Estimated by a model fitted to DFT

Calculations on Cr migration by the interstitial mechanism in GeO2 (P42/mnm) (rutile, charge +2) with ML-predicted r²SCAN yield a migration barrier of 0.95 eV.
With ML-estimated HSE, we obtain for the Fe(i)-Y(Hf) associate in monoclinic HfO2 (P2_1/c) a binding energy E_b (> 0 is attractive) for (Y(Hf)-Fe(i))^{+} from Y(Hf)^{-} + Fe(i)^{2+} of 0.7 eV.
With estimated HSE, we obtain for Sc on C's site next to Sc on Si's site in 4H-SiC (P63mc) (remark: shallow levels aren't counted) a transition level ε(0/-) measured from the VBM of 1.87 eV.
Calculations on interstitial vanadium diffusion in bulk 2H-WSe2 (charge state +2) with ML-estimated r²SCAN yield a migration barrier of 1.48 eV.
With estimated HSE, we obtain for interstitial Ar diffusion in ordered ferroelectric Hf0.5Zr0.5O2 (charge state 0) a migration barrier of 1.56 eV.
With ML-estimated HSE, we obtain for the Y(Ga)-Al(In) associate in InGaZnO4 (P2/m) (atomically ordered alloy) (remark: shallow levels aren't counted) a transition level ε(+/0) measured from the VBM of 0.24 eV.
Calculations on interstitial B diffusion in rhombohedral LaAlO3 (charge state +1) with surrogate r²SCAN yield a migration barrier of 1.56 eV.
Calculations on the Sb(Ga)-O(As) associate in GaAs with estimated HSE yield a binding energy E_b (> 0 is attractive) for neutral defects of 2.11 eV.
Calculations on the K–vacancy pair moving on the Y sublattice in bixbyite Y2O3 (charge state -5) with surrogate r²SCAN yield a migration barrier of 2.47 eV.
Calculations on interstitial Au diffusion in fluorite-type CaF2 (charge state -1) with estimated r²SCAN yield a migration barrier of 0.94 eV.
With surrogate r²SCAN, we obtain for interstitial Pt diffusion in Si (charge state +2) a migration barrier of 0.78 eV.
With surrogate HSE, we obtain for the Hf(Be)-Hf(Be) associate in wurtzite BeO (P6_3mc) a binding energy E_b (> 0 is attractive) for (Hf(Be)-Hf(Be))^{4+} from Hf(Be)^{2+} + Hf(Be)^{2+} of -2.42 eV.
Calculations on interstitial Cu next to interstitial Ni in wurtzite GaN (P63mc) with ML-predicted HSE yield a binding energy E_b (> 0 is attractive) for (Cu(i)-Ni(i))^{3+} from Cu(i)^{+} + Ni(i)^{2+} of -0.7 eV.
With ML-predicted HSE, we obtain for the K(i)-V(In) associate in InP a binding energy E_b (> 0 is attractive) for (V(In)-K(i))^{+} from V(In)^{0} + K(i)^{+} of 0.47 eV.
With ML-estimated HSE, we obtain for the Cu(i)-Li(Zr) associate in m-ZrO2 a binding energy E_b (> 0 is attractive) for (Li(Zr)-Cu(i))^{2+} from Li(Zr)^{0} + Cu(i)^{2+} of 1.27 eV.
Calculations on the Ni(i)-N(i) associate in Ge with estimated HSE yield a binding energy E_b (> 0 is attractive) for (N(i)-Ni(i))^{0} from N(i)^{0} + Ni(i)^{0} of 0.65 eV.